Estimated by a model fitted to DFT

cubic GaAs, substitutional zirconium on the gallium sublattice beside oxygen on the arsenic site / ML-predicted HSE06 / binding energy (positive if they attract) (between neutral defects): 1.63 eV
zinc-blende GaP, 1NN complex of one In atom in place of a host Ga atom with Mg at a site normally held by Ga / surrogate HSE06 / stabilization energy of the pair in In_Ga(0) + Mg_Ga(-1) → In_Ga–Mg_Ga(-1): 0 eV